Within ML-r2SCAN, La4MgS7 in Cm (at 300 K) is found to have a four-phonon scattering as a percentage of all scattering of heat-carrying phonons of 12.

Within ML-r2SCAN+rVV10, NaKCsSb in P-3m1 (evaluated at temperature T = 300 K) is found to have a four-phonon scattering as a percentage of all scattering of heat-carrying phonons of 12.

V2SnSrO8 in P-3m1 (evaluated at temperature T = 300 K) was studied in ML-r2SCAN, where its four-phonon scattering as a percentage of all scattering of heat-carrying phonons equals 28.

Within ML-r2SCAN+U, Sn3NiZnMgO9 in P3 (evaluated at temperature T = 300 K) is found to have a four-phonon scattering as a percentage of all scattering of heat-carrying phonons of 5.6.

W2SeS3 in P3m1 (at 300 K) was studied in ML-r2SCAN+rVV10, where its four-phonon scattering as a percentage of all scattering of heat-carrying phonons equals 3.1.

NbSmZn2O6 in P21/c (evaluated at temperature T = 300 K) was studied in ML-r2SCAN, where its four-phonon scattering as a percentage of all scattering of heat-carrying phonons equals 18.

Within ML-r2SCAN, AlRa2H7 in C2/c (evaluated at temperature T = 300 K) is found to have a four-phonon scattering as a percentage of all scattering of heat-carrying phonons of 7.

AgCu3P8 in P21 (evaluated at temperature T = 300 K) was studied in ML-r2SCAN, where its four-phonon scattering as a percentage of all scattering of heat-carrying phonons equals 18.